Machine-learning estimates, not calculations

compound  theory  remark  work of interfacial separation [J m-2]
Fm-3m ZrO2(110) on Fm-3m HoN(100)  ML-predicted r2SCAN+rVV10  -  1.87
orthorhombic V2MoO8(010)/rhombohedral TlBiS2(10-14) stack  ML-predicted r2SCAN+rVV10  -  0.65
Ibam Ba2ZnAs2(010) on Pm-3m SrZrO3(100)  ML-predicted r2SCAN+rVV10  -  0.79
rhombohedral PdCoO2(0001)/hexagonal Ta5N6(0001) stack  ML-predicted r2SCAN+rVV10  -  4.7
cubic CoGa(110)/orthorhombic Nb3B4(101) stack  ML-predicted r2SCAN+rVV10  -  3.72
B27-TiB(001)/spinel ZnCr2O4(100) stack  ML-predicted r2SCAN+rVV10  this method failed a lab check: work of separation  4.8
bcc K(111)/trigonal PtS2(0001) stack  ML-predicted r2SCAN+rVV10  this method failed a lab check: work of separation  0.97
cubic NiMnSb(111)/tetragonal FePt(101) stack  ML-predicted r2SCAN+rVV10  -  3.49
monoclinic PrCuS2(001)/post-perovskite CaPtO3(010) stack  ML-predicted r2SCAN+rVV10  -  2.5
P63/mmc Tb(0001) on P6/mmm LaGa2(0001)  ML-predicted r2SCAN+rVV10  -  2.77
cubic AuZn(100)/β′-NbRu(110) stack  ML-predicted r2SCAN+rVV10  -  3.53
cubic La(111)/tetragonal RbN3(100) stack  ML-predicted r2SCAN+rVV10  this method failed a lab check: work of separation  0.81
Immm Ti3B4(001) on P6/mmm MgB2(10-10)  ML-predicted r2SCAN+rVV10  -  5.28
hexagonal SrAgP(10-10)/tetragonal Ba3In2O6(001) stack  ML-predicted r2SCAN+rVV10  -  0.82
cubic NbC(100)/rhombohedral BaTiF6(11-20) stack  ML-predicted r2SCAN+rVV10  this method failed a lab check: work of separation  0.61
Pnma IrGe(001) on Fdd2 PtF4(010)  ML-predicted r2SCAN+rVV10  this method failed a lab check: work of separation  2.09